Machine-learning estimates, not calculations

Crystal, Theory, Remark, Ideal work of separation [J m-2]
cubic TaC(100) with a cubic LaCd(100) overlayer, surrogate r2SCAN+rVV10, -, 2.1
R32 Ni3Se2(10-11) on R-3m Ba3V2O8(0001), surrogate r2SCAN+rVV10, this method failed a lab check: work of separation, 0.3
tetragonal PdHg(101) with a Chevrel-phase Mo3Te4(10-11) overlayer, surrogate r2SCAN+rVV10, -, 1.1
hexagonal Ru(10-11) with a MoSi2-type TaNi2(001) overlayer, surrogate r2SCAN+rVV10, -, 4.9
NiAl(110) on YVO4(110) (zircon structure), surrogate r2SCAN+rVV10, this method failed a lab check: a work of adhesion's change between two substrates, 0.8
cubic BeSe(110) with a hexagonal LaCu2(10-11) overlayer, surrogate r2SCAN+rVV10, this method failed a lab check: work of separation, 1.1
cubic NaCl(100) with an α2-Ti3Al(10-10) overlayer, surrogate r2SCAN+rVV10, this method failed a lab check: work of separation, 0.5
orthorhombic ScAlN2(100) [wurtzite (11-20)] with an orthorhombic SrSi6N8(110) overlayer, surrogate r2SCAN+rVV10, -, 2.9
Zn(0001)/Ta-terminated Ta2N(0001) stack, surrogate r2SCAN+rVV10, "this method has passed no lab check, and failed one on pairs that react", 3.4
cubic Nb3Pt(100) with a monoclinic Pd7Se2(10-1) overlayer, surrogate r2SCAN+rVV10, -, 4.2
I4/mmm MoSi2(110) on P6/mmm YSi2(11-20), surrogate r2SCAN+rVV10, -, 2.5
Pm-3m ScPt(111) on Ibam Ba2ZnAs2(110), surrogate r2SCAN+rVV10, this method failed a lab check: work of separation, 1.2